- Al78N22 glass (ρ = 3.468 g/cm³): ML-r2SCAN+rVV10 (remark: a learned potential made the glass) Young's modulus 275 GPa